Task: estimate the ML-r²SCAN result for amorphous Si34Al32Sc22Ti12 oxide (remark: a learned potential made the glass).
Answer: estimated band gap including tail states 3.32 eV

Q: What does ML-r2SCAN+rVV10 give for RbGe3As3 (Pnma)?
A: The incompressibility is 27.2 GPa.

Q: What does ML-r2SCAN+rVV10 give for amorphous Cu73Si18La9 oxide (remark: a learned potential made the glass)?
A: The gravimetric density is 5.07 g/cm³.

Task: estimate the ML-r²SCAN result for MoYN2 (001) (P-1) (from the bulk band edges).
Answer: VBM depth below vacuum 2.95 eV

Q: What does ML-r2SCAN with HSE06's shift give for amorphous 48.6GeO2–43.2CaO–8.1B2O3 (mol%) (remark: a learned potential made the glass; this method failed a lab check)?
A: The estimated Tauc band gap is 4.83 eV.

Q: What does ML-r²SCAN give for amorphous 49MgO–40SiO2–11SrO (mol%) (remark: a learned potential made the glass)?
A: The E_form is -2.99 eV/atom.

Q: What does ML-HSE give for Sr2Ca2Be3SO4F12 (P-4)?
A: The estimated energy gap is 8.79 eV.

Task: estimate the ML-r²SCAN result for RuNiCe2 (P21/c).
Answer: incompressibility 78 GPa

Q: What does ML-r²SCAN give for CaHfSiF2 (P3m1) (remark: without LO-TO splitting)?
A: The maximum zone-center phonon frequency (no LO-TO splitting) is 383 cm^-1.

Q: What does ML-r2SCAN+rVV10 with HSE06 band edges give for a film of rhombohedral Ba3As2O8(0001) on cubic TiPtSn(110), lattice match 2?
A: The band offset VBM(Ba3As2O8) − VBM(TiPtSn) is -4.12 eV.

Task: estimate the ML-r2SCAN+rVV10 result for PaSrRb2Te4 (P2/m).
Answer: incompressibility 27.0 GPa

Q: What does ML-r²SCAN give for Rh2LaSi (10-10) (P63/mmc)?
A: The work function φ is 3.42 eV.

Q: What does ML-r2SCAN, quasi-harmonic to first order give for Ge2BiAu3O10 (R3m)?
A: The mean linear thermal expansion coefficient at 300 K from r2SCAN is 4.9 ppm/K.

Q: What does ML-r2SCAN+rVV10 give for ZnLaAsO (P4/nmm)?
A: The modulus of rigidity (G) is 42.4 GPa.

Q: What does ML-r²SCAN give for N6S5 (C2/c)?
A: The isotopically pure average lattice thermal conductivity at 300 K (r2SCAN, BTE) is 1.43 W/mK.

Q: What does ML-r2SCAN+rVV10 give for amorphous 37.1In2O3–42SiO2–18.2SnO2–2.8Ga2O3 (mol%) (remark: a learned potential made the glass)?
A: The elastic modulus is 96 GPa.